Machine-learning estimates, not calculations

Compound  System  Method  Remark  +4/+2 level relative to the VBM [eV]
polar orthorhombic HfO2  nearest-neighbor pair of Nb at a Hf site and As replacing an O atom  ML-predicted HSE06  shallow levels aren't counted  1.92